Approximate values from a learned model for known or invented materials (not simulated directly).

Calculations on Sr2BSbS5 (Cmc21) with ML-r2SCAN+rVV10 yield a distance to the next valence band of 0.125 eV.